Estimated by a model fitted to DFT

Compound	Functional	Remark	Separation work [J/m²]
I4/mmm Pa(110) on Pmc21 AlInN2(010) [wurtzite (10-10)]	ML-r2SCAN+rVV10	this method failed a lab check: work of separation	4